Estimates, from a fitted model

Columns: ML-estimated lattice constant a [Å]; ML-estimated highest zone-centre phonon frequency [THz]; ML-estimated formation enthalpy [eV/atom]; ML-estimated Debye temperature θ_D [K]
LiAl2Tl (Fm-3m) = 6.4, 9.70, -0.11, 243
Tl5In3F14 (P4/mnc) = 7.1, 14.0, -2.32, 173
Si2AlTi6 (P-62m) = 7.0, 12.8, -0.59, 528
Ba3B7ClO13 (F-43c) = 11.5, 46.5, -2.95, 396
Sr4NiCd (F-43m) = 11.5, 4.64, -0.15, 176
Li2Ga2B2O7 (P321) = 7.0, 40.1, -2.49, 509
Y3MgC (Pm-3m) = 4.89, 10.8, -0.38, 347
Cu3Sb0.9Ge0.1Se4 (I-42m) = 5.72, 6.82, -0.22, 237
In0.93Pb0.07 (I4/mmm) = 7.7, 3.46, -0.03, 113
PrZn2Ge2 (I4/mmm) = 4.26, 7.15, -0.52, 298
Be3Al2Ge6O18 (P6/mcc) = 9.1, 32.3, -2.46, 605
Cu1.45Mn0.58As0.679P0.291 (P4/nmm) = 5.30, 9.06, -0.16, 256
ScO (I4/mmm) = 4.12, 13.8, -3.18, 659
Bi2HgSe4 (Fd-3m) = 9.6, 5.56, -0.31, 147
HoAl6Pt6 (I4/mmm) = 6.6, 11.9, -1.06, 296
Pb3FeInO6 (R-3c) = 6.8, 18.1, -1.42, 262